{"formula": "MgS3Si(12-2) surface", "sg": "P21/m", "case": "from the bulk band edges", "xc": "ML-r2SCAN+rVV10", "ionization energy [eV]": 6.4}
{"formula": "1L-PdSe2 supported on CoSi2(110)", "xc": "ML-r2SCAN+rVV10 with HSE06 band edges", "remark": "this method failed a lab check", "electron barrier [eV]": 1.1}
{"formula": "melt-quenched amorphous SnSeS (atomic ratio Sn:Se:S = 35:24:41)", "xc": "ML-r²SCAN", "remark": "a learned potential made the glass", "static dielectric constant": 19}
{"formula": "melt-quenched amorphous Hf–Al–Ta–O (15.3 at.% Hf, 11.2 at.% Al, 7.5 at.% Ta and 66 at.% O)", "xc": "ML-r2SCAN+rVV10", "remark": "a learned potential made the glass", "Young's modulus [GPa]": 138}
{"formula": "LaS2", "sg": "Pnma", "case": "Br on S's site, in the growth that favours it most", "xc": "ML-r2SCAN with HSE06 band edges", "remark": "further charges may be stable", "formation energy with Fermi level in mid gap [eV]": 0.5}
{"formula": "melt-quenched amorphous Ta–Hf–Si–O (22.5 at.% Ta, 4.1 at.% Hf, 3 at.% Si and 70.4 at.% O)", "xc": "ML-r2SCAN with HSE06's shift", "remark": "a learned potential made the glass; this method failed a lab check", "predicted Tauc gap [eV]": 4.8}
{"formula": "Fm-3m Co(111) on Pn-3m Cu2O(111)", "xc": "ML-r2SCAN+rVV10", "remark": "this method failed a lab check", "work of separation [J/m²]": 2.6}
{"formula": "FePt2O6", "sg": "Pm-3m", "case": "neutral O vacancy, O-rich", "xc": "ML-r²SCAN", "formation energy [eV]": 1.4}
{"formula": "Al10BPdRu2Sr", "sg": "Cmcm", "xc": "ML-r²SCAN", "plasma frequency [eV]": 3.2}
{"formula": "Br3Cl2Mo3Na2Se3", "sg": "F-43m", "case": "T/K = 300", "xc": "ML-r²SCAN", "isotopically pure lattice thermal conductivity [W/(m K)]": 1.0}
{"formula": "AlCoSc(010) surface", "sg": "Cmcm", "xc": "ML-r²SCAN", "work function [eV]": 3.4}
{"formula": "melt-quenched amorphous Si–Mg–Ta–O–N (30.8 at.% Si, 4.9 at.% Mg, 2.3 at.% Ta, 41.5 at.% O and 20.5 at.% N)", "xc": "ML-r²SCAN", "remark": "a learned potential made the glass", "predicted gap with tail states [eV]": 2.9}